Estimates from a network trained on simulations for real and hypothetical materials:

1. Sr2Y3Zn [#69]: ML-DFT-r2SCAN interband ε2 (0.5 eV) 54
2. La6OS3Se3Te [#35]: ML-DFT-r2SCAN interband ε2 (0.5 eV) 16